Surrogate-model predictions for known or invented materials.

ML-r²SCAN predicts that Ca2ScGaSiO7 (space group I222) has a r2SCAN-calculated ε_inf of 3.41. ML-r²SCAN gives Hg3SbS4Br (space group P6_3mc) an ε∞ of 6.74. ML-r²SCANh gives Cu3TiO5 (space group P2_1) an ε∞ of 5.86. ML-HSE06 predicts that HgSiO3 (space group C2/c) has an ε∞ of 3.29. ML-HSE06 predicts that Na2LaAcS4 (space group P2/m) has an ε∞ of 4.49. ML-r²SCAN+U and HSE06 predicts that CoAs2O4 (space group P6_3/m) has an ε∞ of 3.63. ML-r²SCAN and r²SCAN+rVV10 predicts that CdTl2Se4 (space group I-4) has an ε∞ of 9.1. ML-r²SCAN predicts that Ca3ScRhO6 (space group R-3c) has an ε∞ of 4.60. ML-r²SCAN gives MgTa6O16 (space group Pmm2) a r2SCAN-calculated ε_inf of 5.03. ML-HSEsol gives CaAl2Te4 (space group I-4) an ε∞ of 6.07. ML-HSE06 predicts that Ba2CaSi6O6N6 (space group R-3) has an ε∞ of 3.38. ML-r²SCAN gives SrY2Se4 (space group Pnma) a r2SCAN-calculated ε_inf of 6.16. ML-r²SCAN gives pyrochlore Sm2Hf2O7 an ε∞ of 4.30. ML-r²SCAN predicts that SrBiO3 (space group P2_1/c) has a r2SCAN-calculated ε_inf of 7.09. ML-r²SCAN predicts that LaNbO4 (space group C2/c) has an ε∞ of 4.45. ML-r²SCAN gives Cd3O(OH)4 (space group P-3m1) an ε∞ of 3.63. ML-r²SCAN gives ZnAl2SiAs4 (space group I-42m) an ε∞ of 9.4. ML-HSE06 gives CaNdGa3O7 (space group Cc) an ε∞ of 3.27. ML-r²SCAN gives LiCd2Br5 (space group Cm) a r2SCAN-calculated ε_inf of 3.52. ML-HSE06, on the structure from r²SCAN+U predicts that MnTi2O5 (space group Cmcm) has an optical dielectric constant ε∞ calculated with HSE06 of 4.81. ML-HSE06 predicts that V3SbTe3W3O28 (space group P4_2/m) has an ε∞ of 4.55. ML-r²SCAN gives Li6SeS5 (space group P2) a r2SCAN-calculated ε_inf of 4.97. ML-r²SCAN predicts that AcP3O9 (space group C222_1) has an ε∞ of 2.56. ML-r²SCAN gives ZnGa2SiP4 (space group I-42m) an ε∞ of 9.3.